Estimates for ideal, clean interfaces

Ru(101̄1) (P6₃/mmc)/Ba₃P₂O₈(0001) (R3̄m) by estimated r²SCAN+rVV10 (remark: this method failed a lab check: work of separation) → work of separation (WoS) 0.78 J m⁻²
Re(0001) on top of Al-terminated 211 MAX-structured Ta₂AlC(0001) by estimated r²SCAN+rVV10 (remark: this method has passed no lab check, and failed one on pairs that react) → interfacial cleavage energy 4.29 J m⁻²
SiO₂(101̄0) (P3₂21)/Nb₂O₅(100) (C2/c) by estimated r²SCAN+rVV10 → work of separation (WoS) 3.32 J m⁻²
P21/m Pt6Si5(001) on Cmcm ScSi(010) by estimated r²SCAN+rVV10 → work of separation (WoS) 2.99 J m⁻²
Pm-3m ScRh3(100) on P-421c Pd4Se(001) by estimated r²SCAN+rVV10 → work of separation (WoS) 4.02 J m⁻²
NiSb(0001) (P6₃/mmc)/CuBr(110) (F4̄3m) by estimated r²SCAN+rVV10 (remark: this method failed a lab check: work of separation) → work of separation (WoS) 1.4 J m⁻²
Ag₂F(011̄1) (P3̄m1)/AgAlO₂(101̄0) (P6₃/mmc) by estimated r²SCAN+rVV10 (remark: this method failed a lab check: work of separation) → work of separation (WoS) 1.11 J m⁻²
LiPb(011̄2) (R3̄m)/MgTi₂O₅(001) (Cmcm) by estimated r²SCAN+rVV10 (remark: this method failed a lab check: work of separation) → work of separation (WoS) 1.02 J m⁻²
NdGa₂(101̄2) (P6/mmm)/VIr₃(100) (Pm3̄m) by estimated r²SCAN+rVV10 → work of separation (WoS) 3.98 J m⁻²
BaPd(010) (Cmcm)/AgI(110) (F4̄3m) by estimated r²SCAN+rVV10 (remark: this method failed a lab check: work of separation) → work of separation (WoS) 1.08 J m⁻²
NdRhO₃(100) (Pnma)/AlSb(110) (F4̄3m) by estimated r²SCAN+rVV10 → work of separation (WoS) 1.99 J m⁻²
Cmc21 Bi2SiO5(100) on Fm-3m PrN(100) by estimated r²SCAN+rVV10 → work of separation (WoS) 1.73 J m⁻²
R-3m RbLaS2(10-14) on P4/nmm CaHI(001) by estimated r²SCAN+rVV10 → work of separation (WoS) 0.25 J m⁻²
Al(111) (Fm3̄m)/Fe(110) (Im3̄m) by estimated r²SCAN+rVV10 → work of separation (WoS) 3.79 J m⁻²
NiSb(101̄1) (P6₃/mmc)/Y₂C(101̄4) (R3̄m) by estimated r²SCAN+rVV10 → work of separation (WoS) 2.82 J m⁻²
Nb(110) on top of X2 oxyorthosilicate-structured Y₂SiO₅(1̄11) by estimated r²SCAN+rVV10 (remark: this method failed a lab check: a work of adhesion's change between two substrates) → interfacial cleavage energy 1.5 J m⁻²
LaRu₂(111) (Fd3̄m)/SrAl₄O₇(100) (C2/c) by estimated r²SCAN+rVV10 (remark: this method failed a lab check: work of separation) → work of separation (WoS) 1.57 J m⁻²
Ta(110) on N-ended MoN(11−20) (δ-MoN structure) by estimated r²SCAN+rVV10 (remark: this method has passed no lab check, and failed one on pairs that react) → interfacial cleavage energy 4.31 J m⁻²
Pt(111) on top of VSi-terminated A15-structured V₃Si(001) by estimated r²SCAN+rVV10 (remark: this method has passed no lab check, and failed one on pairs that react) → interfacial cleavage energy 5.39 J m⁻²
P4mm BaTiO3(210) on Pbcm PbO(100) by estimated r²SCAN+rVV10 → work of separation (WoS) 0.64 J m⁻²
Mn₂Au(110) (I4/mmm)/Zn₂PN₃(100) (Cmc2₁) by estimated r²SCAN+rVV10 (remark: this method failed a lab check: work of separation) → work of separation (WoS) 1.55 J m⁻²
TlF₃(010) (Pnma)/PtS(110) (P4₂/mmc) by estimated r²SCAN+rVV10 → work of separation (WoS) 1.28 J m⁻²
R32 Ni3Se2(10-11) on C2/m Ni3Sn4(001) by estimated r²SCAN+rVV10 → work of separation (WoS) 1.34 J m⁻²
Cu(001) on top of orthorhombic perovskite-structured CaZrO₃(001) by estimated r²SCAN+rVV10 (remark: this method failed a lab check: a work of adhesion's change between two substrates) → interfacial cleavage energy 1.14 J m⁻²
Hf₅Si₃(101̄0) (P6₃/mcm)/Gd₃NbO₇(100) (Cmcm) by estimated r²SCAN+rVV10 (remark: this method failed a lab check: work of separation) → work of separation (WoS) 2.74 J m⁻²
P63/mmc Ta2GaC(0001) on P63mc AlN(0001)A by estimated r²SCAN+rVV10 (remark: this method failed a lab check: work of separation) → work of separation (WoS) 4.48 J m⁻²
Fm-3m Ca(110) on I4/mmm Ca4Sb2O(001) by estimated r²SCAN+rVV10 (remark: this method failed a lab check: work of separation) → work of separation (WoS) 0.64 J m⁻²